Approximate values: calculated results with some random noise added.

Estimated 3D migration barrier for Ge migration by the interstitial mechanism in GaAs (F-43m, zinc-blende, charge 0) (approximate r²SCAN): 0.24 eV.
With the approximate HSE functional, the 3D migration barrier for N(i) diffusion in germanium dioxide (GeO2) (No. 152, α-quartz, charge state -1) works out to about 1.64 eV.
The 3D migration barrier that approximate HSE assigns to Be(i) diffusion in silicon (Si) (No. 227, diamond-cubic, charge state +2) (remark: The lowest form's or the saddle's largest moves, in the smaller cell and then in HSE06, add up to over 0.8 Å, so HSE06's value is less sure) is 0.15 eV.
Turning to Pd(i) diffusion in ordered In0.5Ga0.5As (No. 115, ordered zinc-blende, charge state 0), the approximate r²SCAN Em in the (0 0 1) plane amounts to 0.42 eV.
Checked the approximate HSE 3D migration barrier for Cl(i) diffusion in gallium phosphide (GaP) (No. 216, zinc-blende, charge state +1) and got 1.3 eV.
The approximate r²SCAN result for the migration energy along [0 0 1] of Fe migration by the interstitial mechanism in Si3N4 (P63/m, β-phase, charge 0, unpaired electrons: 2) is about 0.62 eV.
This section concerns Zr(i) diffusion in gallium phosphide (GaP) (No. 216, zinc-blende, charge state 0, unpaired electrons: 2), whose 3D migration barrier in approximate HSE is about 1.29 eV.
Density functional theory with approximate r²SCAN puts the 3D migration barrier for Cl(i) diffusion in boron nitride (BN) (No. 216, zinc-blende, charge state -1) (remark: The final single points moved r2SCAN's barrier by +0.13 eV, so it depends on the k-points, or on which electronic state a run finds; At the highest saddle the closed shell isn't the lowest electronic state; If the spin changes on the way, to 2 unpaired electrons, the barrier in r2SCAN in the smaller cell could be as low as 2.69 eV) at 2.46 eV.
Method: approximate HSE; property: migration energy along [0 0 1]; structure: Hf migration by the interstitial mechanism in GeO2 (P42/mnm, rutile, charge +4) (remark: In r2SCAN a form with the displaced host atom further from the guest, or the host further rearranged, lies up to 0.7 eV below the lowest compact form); value: about 1.6 eV.
Method: approximate r²SCAN; property: 3D migration barrier; structure: F(i) diffusion in strontium titanate (SrTiO3) (No. 140, tetragonal, charge state +1) (remark: r2SCAN's barrier changed by +0.56 eV from the smaller supercell to the larger, so it may not be converged in the cell's size; At the highest saddle the closed shell isn't the lowest electronic state); value: 2.9 eV.
Method: approximate HSE; property: 3D migration barrier; structure: S(i) diffusion in beryllium oxide (BeO) (No. 186, wurtzite, charge state -2); value: about 3.37 eV.
Within the approximate r²SCAN approximation, the Em in the (0 1 0) plane for Sb migration by the interstitial mechanism in HfZrO4 (Pc, ordered ferroelectric, charge +5) (remark: The r2SCAN search in the smaller supercell gave a path whose top lies 0.3 eV above this path's highest saddle in that same cell; In r2SCAN the search met a form with two or more host atoms on other elements' sites, 2.4 eV under the path's top) takes the value about 2.83 eV.
The approximate r²SCAN result for the 3D migration barrier of B(i) diffusion in strontium titanate (SrTiO3) (No. 140, tetragonal, charge state +3) is 1.9 eV.
Approximate r²SCAN predicts the migration energy along [0 0 1] for As migration by the interstitial mechanism in Si3N4 (P63/m, β-phase, charge +1) to be about 0.09 eV.
Density functional theory with approximate HSE puts the 3D migration barrier for Sn(i) diffusion in YAG (Y3Al5O12) (No. 230, garnet, charge state +4) (remark: r2SCAN's barrier changed by -0.30 eV from the smaller supercell to the larger, so it may not be converged in the cell's size; In r2SCAN a form with the displaced host atom further from the guest, or the host further rearranged, lies up to 0.2 eV below the lowest compact form) at 1.52 eV.
Based on approximate HSE, the 3D migration barrier for diffusion of the B(C)-Vac(C) complex in carbon (C) (No. 227, diamond-cubic, charge state -2, unpaired electrons: 1) is estimated at 3.9 eV.
Question: For diffusion of the S(Si)-Vac(Si) complex in silicon carbide (SiC) (No. 216, 3C, charge state +1, unpaired electrons: 1), what is the 3D migration barrier in approximate r²SCAN? Answer: 5.82 eV.
